Learned estimates of DFT results for known or invented materials:

formula; space group; theory; Fermi-surface rms average of vF [×10⁵ m/s]
CoSbS; Pmn21; ML-r2SCAN+rVV10; 2.49
Fe2SbTe2; Pmma; ML-r2SCAN+rVV10; 3.29
Co2ThGe2; I4/mmm; ML-r2SCAN; 4.81
PdMgYGe2; Imm2; ML-r2SCAN; 6.69
CeNi4P3; P4/mmm; ML-r2SCAN; 3.24
Ga3Zn4MgBa2; P-43m; ML-r2SCAN; 6.17
Au2Pd5Ag2Ni5Ga2; Pbam; ML-r2SCAN; 3.82
Al8Co4Y; Cm; ML-r2SCAN; 3.14
Ag2AlGaLa; I-4m2; ML-r2SCAN; 6.25
Ga12CuSm2; P4/nbm; ML-r2SCAN; 7.69
MgPdAuIn; F-43m; ML-r2SCAN; 12.8
Ga9Hf2Bi; P4/mmm; ML-r2SCAN; 7.83